Estimated by a model fitted to DFT

Compound, System, Functional, Remark, 0/-1 ionization level above the VBM [eV]
germanium, interstitial nitrogen beside silicon substituting for germanium, ML-predicted HSE06, shallow levels aren't counted, 0.49